Task: estimate the ML-r²SCAN result for ZnCa₂Ge₃ (P6₃/mmc).
Answer: estimated band gap 0.00 eV

Q: What does ML-r2SCAN+rVV10 give for PtGe (Pnma)?
A: The estimated band gap is 0.00 eV.

Q: What does ML-r²SCAN give for AmB4O7 (Pmn21)?
A: The estimated band gap is 2.01 eV.

Task: estimate the ML-r²SCAN result for ZnMg₃₀CuS₃₂ (P4/mmm).
Answer: estimated band gap 0.24 eV